{"compound": "CuGdHgWO6", "space_group": "Pm", "method": "ML-r²SCAN+U", "CBM effective mass [m₀]": 1.3}
{"compound": "TlInO4H2", "space_group": "R-3m", "method": "ML-r²SCAN+rVV10", "CBM effective mass [m₀]": 0.26}
{"compound": "B2O2S", "space_group": "P21/m", "method": "ML-r2SCAN meta-GGA", "CBM effective mass [m₀]": 1.0}
{"compound": "Tl2GeCl2", "space_group": "P-3m1", "method": "ML-r²SCAN+rVV10", "CBM effective mass [m₀]": 0.27}
{"compound": "NiV2O6", "space_group": "P-1", "method": "ML-r²SCAN+U", "CBM effective mass [m₀]": 5}
{"compound": "GaAl7V24O72", "space_group": "P-1", "method": "ML-r2SCAN meta-GGA", "CBM effective mass [m₀]": 11}
{"compound": "Sr6AsP2F3", "space_group": "C2/m", "method": "ML-r²SCAN+rVV10", "CBM effective mass [m₀]": 0.4}
{"compound": "Hg2CuInF7", "space_group": "C2/m", "method": "ML-r2SCAN meta-GGA", "CBM effective mass [m₀]": 2.6}